These calculated values have been blurred a little, so none is exact.

The approximate r2SCAN result for the 3D migration barrier of P(i) diffusion in garnet YAG (charge state -1) (remark: In r2SCAN a form with the displaced host atom further from the guest, or the host further rearranged, lies up to 0.3 eV below the lowest compact form) is 0.6 eV.
If approximate PBE0 is used for the O(N)-Zn(Al) associate in w-aluminum nitride (remark: at or just beyond a band edge in HSE06), the resulting transition level (2-/0) above E_v is about 5.58 eV.
For the Ga(Al)-N(O) associate in alpha-alumina (R-3c) (remark: Ga_Al–N_O(+4) may not be converged; N_O(+4) may not be converged), the pairing energy (Fermi level at the valence band maximum, isolated defects minus complex) at the approximate HSE06 level of theory is 0.07 eV.
Approximate r2SCAN | vacancy-assisted diffusion of substitutional Au on Cu sites in fcc copper | diffusion activation energy | 1.48 eV
The predicted ΔE_v (film relative to the substrate) for P63/mmc InGaO3(11-20) on F-43m AlAs(110), using approximate r2SCAN+rVV10 with HSE06 band edges, is about -2.61 eV.
When sample 4 of the contact of amorphous Ni0.50Si0.50 on silicon with Si replaced by As at plane 2, site 3 (4 Si neighbours) is treated with approximate r2SCAN (VASP, relaxed), the segregation energy E_seg from the bulk is -0.76 eV.
Note on the GaAs/Hg0.3125Mg0.6875S interface, coherently strained to (110)-oriented GaAs (remark: this method failed a lab check: barrier for electrons): ΔE_c (second layer relative to the first layer) with approximate HSE06 + spin-orbit coupling is about -0.42 eV.
[approximate r2SCAN+rVV10 with HSE06 band edges] The ΔE_c (film relative to the substrate) for an orthorhombic YAlO3 (001)/cubic GaSb (110) stack is 2.98 eV.
The value we adopt for the approximate r2SCAN binding energy of the solute-vacancy pair (positive when bound) of vacancy-assisted diffusion of substitutional Al on Ag sites in fcc silver is 0.06 eV.
For a Σ13(320) grain boundary in Rh with S in hole 1 and P for its roomy atom and P for its tight atom, the approximate r2SCAN mean segregation energy ΔE_seg per point defect is about -1.55 eV.
Note that the approximate r2SCAN interfacial segregation energy relative to bulk In0.25Ga0.75N for As in place of N at the interface of In0.25Ga0.75N on GaN(0001) (0.71×10¹⁴ per cm²) is about -0.11 eV.
The predicted ΔE_c (film relative to the substrate) for I-42m Cu2HgGeS4(001) on F-43m GaAs(100), using approximate r2SCAN+rVV10 with HSE06 band edges, is -1.37 eV.
